Al8ThTi4 [I4/mmm] by ML-r2SCAN -> mean sound speed 4.5 km/s
Ba3CaO6Rh [R-3c] by ML-r2SCAN -> mean sound speed 3.2 km/s
InMnV6 [Pm-3] by ML-r2SCAN -> mean sound speed 3.8 km/s
AgAu2SnSr [I-4m2] by ML-r2SCAN -> mean sound speed 1.4 km/s
FeGa6Pt5 [Immm] by ML-r2SCAN -> mean sound speed 1.8 km/s
AgAsO4Pu [Imma] by ML-r²SCAN+rVV10 -> mean sound speed 2.0 km/s
AlSiTi [P63/mmc] by ML-r2SCAN -> mean sound speed 5.4 km/s
In4La3Rh2 [C2/m] by ML-r2SCAN -> mean sound speed 2.0 km/s
Ca2Co3Ti [Cmmm] by ML-r2SCAN -> mean sound speed 3.1 km/s
CeS5Y4 [Immm] by ML-r2SCAN -> mean sound speed 3.5 km/s
F4HgPd [I4cm] by ML-r²SCAN+rVV10 -> mean sound speed 1.6 km/s
NbNiTi2 [P4/mmm] by ML-r2SCAN -> mean sound speed 2.8 km/s
ScBRhIr [Pmmm] by ML-r2SCAN -> mean sound speed 3.5 km/s
C3Mg2NPa6 [C2/m] by ML-r2SCAN -> mean sound speed 2.5 km/s
AuGaLaY [F-43m] by ML-r2SCAN -> mean sound speed 1.9 km/s
GaN6O12Tl3 [Fm-3] by ML-r²SCAN+U -> mean sound speed 1.8 km/s
AcCaCdO6Zn [P1] by ML-r²SCAN+U -> mean sound speed 2.7 km/s
Ca15Ti10Cu2Ag3 [Cmmm] by ML-r2SCAN -> mean sound speed 2.8 km/s
Al2CCaFe2 [P4/mmm] by ML-r2SCAN -> mean sound speed 4.9 km/s
Ra3SnPt2O9 [Pmmm] by ML-r2SCAN -> mean sound speed 2.9 km/s
Co8H5Li4PdPt6 [Cm] by ML-r2SCAN -> mean sound speed 2.6 km/s
NaHoF4 [C2/c] by ML-r2SCAN -> mean sound speed 2.9 km/s
GeMn [R-3m] by ML-r²SCAN+rVV10 -> mean sound speed 3.2 km/s
As2Ca5Ge [I4/mcm] by ML-r2SCAN -> mean sound speed 3.4 km/s
F7Hg2RuS4Ti3 [R3m] by ML-r²SCAN+rVV10 -> mean sound speed 2.1 km/s
BaIr2MgTi [Cm] by ML-r2SCAN -> mean sound speed 2.1 km/s
AuCr2NiSbSn4 [P1] by ML-r2SCAN -> mean sound speed 2.3 km/s
O4V3 [Fmm2] by ML-r²SCAN+U -> mean sound speed 4.7 km/s
Zr2Ga3 [Fdd2] by ML-r2SCAN -> mean sound speed 3.6 km/s
Ti6ReRu5 [Pm-3n] by ML-r2SCAN -> mean sound speed 3.9 km/s
RhSb2Y6 [P-62m] by ML-r²SCAN+rVV10 -> mean sound speed 2.7 km/s
C3GaV2Zr2 [P63/mmc] by ML-r2SCAN -> mean sound speed 5.1 km/s